Machine-learning estimates, not calculations

crystal; symmetry; system; theory; remark; result
C; Fd-3m; titanium–nickel complex (Ti_C–Ni_i); ML-predicted DFT-HSE06; shallow levels aren't counted; (+1/0) thermodynamic transition level above the valence band edge 2.17 eV
rhombohedral LaAlO3; R-3c; As_i diffusion, charge state +5; surrogate DFT-r2SCAN; -; migration barrier 2.79 eV